Neural-network predictions:

Calculations on the (0001) surface of HoPt4Au4 (P63/mmc) with ML-r²SCAN yield an oxygen adsorption energy calculated with the r²SCAN functional of 2.12 eV.
Calculations on a (011̄5)-oriented surface of Ba-In-Sn compound Ba₂In₁₅Sn₂ (R3̄m, No. 166) with ML-RPBE yield an E_ads(C) from RPBE of 3.98 eV.